Surrogate-model predictions

orthorhombic InS (010)/rhombohedral NaLuS2 (0001) interface by ML-r²SCAN+rVV10 => separation work 0.5 J/m^2
MgCu2-type YPt2 (110)/tetragonal MoO2 (100) interface by ML-r²SCAN+rVV10 => separation work 2.6 J/m^2
CuAu-I-type MnPt (101)/CsCl-type PrMg (111) interface by ML-r²SCAN+rVV10 => separation work 3 J/m^2
MAX-phase Ti2GaN (0001)/trigonal Ti3O (0001) interface by ML-r²SCAN+rVV10 => separation work 4.8 J/m^2
interface between Sb (0001) and anti-CdI2-type Nb2C (01−11) by ML-r²SCAN+rVV10 (remark: this method has passed no lab check, and failed one on pairs that react) => ideal work of separation (W_sep) 1.5 J/m^2
P-421c Pd4S(110) on Immm Na2PtO2(011) by ML-r²SCAN+rVV10 (remark: this method failed a lab check: work of separation) => separation work 1.3 J/m^2
rhombohedral ZnPtF6 (01-12)/rhombohedral MoS2 (0001) interface by ML-r²SCAN+rVV10 => separation work 0.2 J/m^2
tetragonal AgYTe2 (101)/tetragonal LaOF (101) interface by ML-r²SCAN+rVV10 => separation work 0.8 J/m^2
trigonal PtSe2 (0001)/cubic MgPd (111) interface by ML-r²SCAN+rVV10 => separation work 1.3 J/m^2
B2 LiTl (100)/trigonal La2O3 (0001) interface by ML-r²SCAN+rVV10 (remark: this method failed a lab check: work of separation) => separation work 1.1 J/m^2
tetragonal Cu2CdSnS4 (001)/tetragonal SnO (001) interface by ML-r²SCAN+rVV10 => separation work 0.6 J/m^2
face-centered cubic Pt (111)/cubic LaH2 (110) interface by ML-r²SCAN+rVV10 => separation work 2.9 J/m^2
cubic BeSe (111)A/cubic Rb2Te (111) interface by ML-r²SCAN+rVV10 => separation work 0.4 J/m^2
Zn(0001) on Nb2O5(100) (B-type pentoxide structure) by ML-r²SCAN+rVV10 (remark: this method failed a lab check: a work of adhesion's change between two substrates) => ideal work of separation (W_sep) 0.6 J/m^2
hexagonal AlB2 (0001)/hexagonal MgB2 (0001) interface by ML-r²SCAN+rVV10 => separation work 4.9 J/m^2
CrB-type NiB (110)/rhombohedral RbErS2 (0001) interface by ML-r²SCAN+rVV10 (remark: this method failed a lab check: work of separation) => separation work 0.4 J/m^2
tetragonal NbTe4 (100)/orthorhombic Ag2SiO3 (001) interface by ML-r²SCAN+rVV10 (remark: this method failed a lab check: work of separation) => separation work 1 J/m^2
orthorhombic WP2 (021)/hexagonal NiSb (10-10) interface by ML-r²SCAN+rVV10 => separation work 1 J/m^2
face-centered cubic Pd (110)/trigonal Ag2F (01-11) interface by ML-r²SCAN+rVV10 => separation work 2 J/m^2
orthorhombic La3TaO7 (001)/TiO2 (112) [I4_1/amd] interface by ML-r²SCAN+rVV10 => separation work 0.9 J/m^2
cubic Pd3Sn (100)/tetragonal MnAl (001) interface by ML-r²SCAN+rVV10 => separation work 4.8 J/m^2
tetragonal WO3 (001)/cubic Rb3AuO (100) interface by ML-r²SCAN+rVV10 => separation work 1 J/m^2
cubic CoSi (110)/γ-Ni (100) interface by ML-r²SCAN+rVV10 => separation work 4.2 J/m^2
orthorhombic CuSbS2 (001)/tetragonal BaMoO4 (001) interface by ML-r²SCAN+rVV10 => separation work 0.4 J/m^2